# Machine-learning estimates for known or invented materials

At the ML model of a dielectric-dependent hybrid with spin–orbit coupling level, KTa0.25Nb0.75O3/YAlO3 on NaTaO3(001) (remark: this method failed a lab check) shows a valence band step from YAlO3 to KTa0.25Nb0.75O3 of 0.23 eV.
According to an ML model of a dielectric-dependent hybrid with spin–orbit coupling, the β-(AlxGa1−x)2O3 (x = 0.125)/β-Al0.75In0.5Ga0.75O3 heterojunction, strained to β-Al0.5In0.5GaO3 (010) (remark: this method failed a lab check) has a valence band step from β-Al0.75In0.5Ga0.75O3 to β-Al0.25Ga1.75O3 of 0.05 eV.
According to an ML model of a dielectric-dependent hybrid with spin–orbit coupling, the PbTiO3/LaAlxSc1−xO3 (x = 0.5) heterojunction, strained to SrSnO3 (001) (remark: this method failed a lab check) has a valence band step from LaAl0.5Sc0.5O3 to PbTiO3 of 1.15 eV.
At the ML model of a dielectric-dependent hybrid with spin–orbit coupling level, β-Al0.75In0.25GaO3/β-Al1.25Ga0.75O3 on β-Al0.25In0.25Ga1.5O3(001) (remark: this method failed a lab check) shows a valence band step from β-Al1.25Ga0.75O3 to β-Al0.75In0.25GaO3 of 0.16 eV.
At the ML model of a dielectric-dependent hybrid with spin–orbit coupling level, the Ca0.5Pb0.5Zr0.25Hf0.75O3/KxNa1−xTaO3 (x = 0.5) heterojunction, strained to KTaO3 (001) (remark: this method failed a lab check) shows a valence band step from K0.5Na0.5TaO3 to Ca0.5Pb0.5Zr0.25Hf0.75O3 of 1.10 eV.
According to an ML model of a dielectric-dependent hybrid with spin–orbit coupling, the β-(AlxGa1−x)2O3 (x = 0.625)/β-Al1.5In0.25Ga0.25O3 heterojunction, strained to β-Al0.5In0.5GaO3 (001) (remark: this method failed a lab check) has a valence band step from β-Al1.5In0.25Ga0.25O3 to β-Al1.25Ga0.75O3 of 0.12 eV.
According to an ML model of a dielectric-dependent hybrid with spin–orbit coupling, YScO3/CaTiO3 on BiYO3(001) (remark: this method failed a lab check) has a valence band step from CaTiO3 to YScO3 of -0.16 eV.
At the ML model of a dielectric-dependent hybrid with spin–orbit coupling level, the β-(InxGa1−x)2O3 (x = 0.125)/β-Al1.25In0.5Ga0.25O3 heterojunction, strained to β-Al1.5Ga0.5O3 (−201) (remark: this method failed a lab check) shows a valence band step from β-Al1.25In0.5Ga0.25O3 to β-In0.25Ga1.75O3 of 0.03 eV.
At the ML model of a dielectric-dependent hybrid with spin–orbit coupling level, the CaZrxHf1−xO3 (x = 0.5)/PbSnO3 heterojunction, strained to BaTi0.25Ge0.75O3 (001) (remark: this method failed a lab check) shows a valence band step from PbSnO3 to CaZr0.5Hf0.5O3 of -0.88 eV.
At the ML model of a dielectric-dependent hybrid with spin–orbit coupling level, the β-Al0.25In0.25Ga1.5O3/β-Al1.25In0.5Ga0.25O3 heterojunction, strained to β-Ga2O3 (010) (remark: this method failed a lab check) shows a valence band step from β-Al1.25In0.5Ga0.25O3 to β-Al0.25In0.25Ga1.5O3 of 0.16 eV.
At the ML model of a dielectric-dependent hybrid with spin–orbit coupling level, Ba0.5Pb0.5Zr0.5Ti0.5O3/Ba0.5Sr0.5HfO3 on PbZr0.75Sn0.25O3(001) (remark: this method failed a lab check) shows a valence band step from Ba0.5Sr0.5HfO3 to Ba0.5Pb0.5Zr0.5Ti0.5O3 of 0.92 eV.
According to an ML model of a dielectric-dependent hybrid with spin–orbit coupling, the β-AlxIn1−xGaO3 (x = 0.5)/β-(AlxGa1−x)2O3 (x = 0.625) heterojunction, strained to β-Ga2O3 (−201) (remark: this method failed a lab check) has a valence band step from β-Al1.25Ga0.75O3 to β-Al0.5In0.5GaO3 of 0.68 eV.
At the ML model of a dielectric-dependent hybrid with spin–orbit coupling level, the YScO3/PbHfO3 heterojunction, strained to NdScO3 (001) (remark: this method failed a lab check) shows a valence band step from PbHfO3 to YScO3 of -0.75 eV.
According to an ML model of a dielectric-dependent hybrid with spin–orbit coupling, the SrZrxSn1−xO3 (x = 0.5)/Ba0.5Ca0.5Hf0.5Ti0.5O3 heterojunction, strained to KNbO3 (001) (remark: this method failed a lab check) has a valence band step from Ba0.5Ca0.5Hf0.5Ti0.5O3 to SrZr0.5Sn0.5O3 of -0.49 eV.
According to an ML model of a dielectric-dependent hybrid with spin–orbit coupling, the β-(InxGa1−x)2O3 (x = 0.125)/β-(AlxGa1−x)2O3 (x = 0.625) heterojunction, strained to β-Al0.5In0.25Ga1.25O3 (010) (remark: this method failed a lab check) has a valence band step from β-Al1.25Ga0.75O3 to β-In0.25Ga1.75O3 of 0.03 eV.
According to an ML model of a dielectric-dependent hybrid with spin–orbit coupling, the KTaO3/SrZrxHf1−xO3 (x = 0.5) heterojunction, strained to LaScO3 (001) (remark: this method failed a lab check) has a valence band step from SrZr0.5Hf0.5O3 to KTaO3 of 0.43 eV.